Surrogate-model predictions for real and hypothetical materials.

With ML-DFT-r2SCAN, we obtain for CaPdSi (Imm2) a plasma energy of 3.80 eV.

Calculations on Ni5Cr6Ge3B (R-3) with ML-DFT-r2SCAN yield a plasma energy of 1.39 eV.

Calculations on Ti2MgN (titanium magnesium nitride) (R-3m) with ML-DFT-r2SCAN yield a plasma energy of 3.34 eV.

Calculations on Y2Zr4Zn3N3 (yttrium zirconium zinc nitride) (C2/c) with ML-DFT-r2SCAN yield a plasma energy of 2.33 eV.